Task: estimate the ML-HSE06 result for Cu2WTe4 (copper tungsten telluride) (space group P-42c, no. 112).
Answer: estimated band gap with spin-orbit coupling 0.97 eV

Task: estimate the ML-HSE06 result for AuSbS3 (space group Pnma, no. 62).
Answer: volume 24.5 Å³/atom